Formula & Symmetry & Case & Theory & Remark & Result \\
\hline
a-Sn$_{37}$Si$_{10}$Sb$_5$S$_{48}$ & - & - & an ML model of a learned potential & - & ρ 3.95 g/cm³ \\
YV2Al6 & P6/mmm & - & ML-r2SCAN & - & ω$_p$ 2.47 eV \\
tetragonal aluminum thiophosphate & P-42c, tetragonal & Mg substituting for Al (Mg$_\text{Al}$), in the growth environment that most promotes this defect & ML-r²SCAN+rVV10 with HSE06 band edges & further charges may be stable & defect formation energy E^f for a mid-gap Fermi level 0.67 eV \\
tetragonal F$_{31}$Ga$_9$Sn$_2$ & P-4, tetragonal & - & ML-HSE06 & - & electronic part of the relative permittivity (ε$_{el}$) 2.38 \\
tetragonal BiIrRu$_4$Ti$_2$ & I4/mmm, tetragonal & - & ML-PBEsol & - & estimated energy gap 0.00 eV \\
triclinic CuKO$_3$Pa & P-1, triclinic & - & ML-r²SCAN+rVV10 & - & effective mass of a hole (m*$_h$) 10.2 m_0 \\
Li solute in Pt at 550 K & - & - & ML-r2SCAN & - & free energy change per solute atom on segregation from the bulk to grain boundaries 0.01 eV \\
tetragonal vanadyl molybdate & P4/n, tetragonal & - & ML-r²SCAN+U+rVV10 & - & average linear thermal expansion coefficient at 300 K 17.0 ppm/°C \\
(1-10)-oriented triclinic As$_2$CaP surface & P-1, triclinic & - & ML-r²SCAN+rVV10 & - & E$_{surf}$ 0.73 J m-2 \\
(151)-oriented orthorhombic Ga$_3$La$_7$MgPt$_4$ surface & Cmmm, orthorhombic & - & ML-r2SCAN & - & work function φ 2.91 eV \\
ScMnAl & P321 & (0001) surface & ML-r2SCAN & - & work function φ 3.49 eV \\
ML molybdenum diselenide supported on iridium ditelluride & - & - & ML-r²SCAN+rVV10 with HSE06 band edges & this method failed a lab check & Schottky barrier height for electrons 0.98 eV \\